Estimated by a model fitted to DFT

| compound | method | remark | ideal work of separation (W_sep) [J/m²] |
|---|---|---|---|
| interface between Pt(111) and rock salt-type TaN(001) | ML-r2SCAN+rVV10 | this method has passed no lab check, and failed one on pairs that react | 4.3 |